formula	space group	case	method	remark	result
Y2O3	Ia-3	O vacancy	ML-r²SCAN with HSE06 band edges	further charges may be stable	charge-state transition level (0/-) referenced to the VBM 5.4 eV
BaTe	Fm-3m	(110) surface, from the bulk band edges	ML-r²SCAN+rVV10	-	E_vac − E_VBM 4.6 eV
bilayer Ta3Te2	-	-	ML-r²SCAN+rVV10	this method failed a lab check	ideal work of separation 0.46 J m-2
BaNb2O6(010) on LaN(100)	-	-	ML-r²SCAN+rVV10	this method failed a lab check	work of separation W_sep 1.2 J m-2
GaGeTe3(10-11) surface	P-31m	from the bulk band edges	ML-DFT-HSE06	-	E_vac − E_VBM 5.5 eV
BaIn2Se4	Fddd	Se-on-In antisite defect, in the growth that favours it most	ML-r²SCAN+rVV10 with HSE06 band edges	further charges may be stable	formation energy with the Fermi level at midgap 1.3 eV
Zn2TiO4	I-42d	-	ML-DFT-HSE06	-	predicted E_gap 4.8 eV
bilayer NbOsTe4	-	-	ML-r²SCAN+rVV10	this method failed a lab check	ideal work of separation 0.37 J m-2